Estimates, from a fitted model

Columns: ML-estimated elastic constant C44 [GPa]; ML-estimated atomic volume [Å^3]; ML-estimated highest phonon frequency [THz]
Co2HfSb | 96 15.03 6.6
Mg2Si0.95Ge0.05 | 47.0 21.4 8.4
HfZnF6 | 29.9 15.00 19
Li1.7Tl0.3Se [Fm-3m] | 19.7 20.2 11
Fe0.51Ni0.49 | 115 11.44 8.2
Ti0.2Nb0.8 | 25.4 17.93 6.7
BaGe2Cl6 | 10.3 28.1 8.8
Fe0.68Ni0.32 | 102 12.04 8.8
AlLaO | 40.8 19.81 14
CoPt7 | 101 14.60 6.1
Lu3In3GeO11 | 62 12.58 23
Ti5AlB2 | 111 13.94 20
Rh2.04Mn0.49In1.51 | 82 15.96 6.8
Cd2Ge | 26.4 22.7 4.3
Tb3InAsP3 | 40.9 23.2 9.4
Hf0.5V0.5 | 30.9 18.12 6.9
LuLiBPO6 | 66 10.32 39
rhombohedral CuSiF6 (copper fluorosilicate) [R-3] | 33.0 11.58 24
Cu2Zr | 42.7 15.29 6.9
Sb0.56Pt3.44 | 47.0 15.76 5.7
cubic ZnS0.87F0.13 [Fm-3m] | 34.4 18.33 10
RbKF2 | 10.7 20.6 6.1
V2.2Al1.8 | 95 14.47 12
Al3Gd | 61 19.83 9.7
WZn3Li3N5 | 64 11.16 26
Ru0.75Te0.25 | 66 15.58 7.7
TaSn0.2Al0.8Ni2 | 94 13.49 9.4
Nd0.67Ho0.33 | 19.1 32.8 3.8
LuYTeO6 | 68 13.04 22
InTl3Se3 | 10.7 29.5 5.7
Ta2Ge3B6Mo27 | 132 13.85 16
AgCl0.8Br0.2 | 6.6 22.0 4.2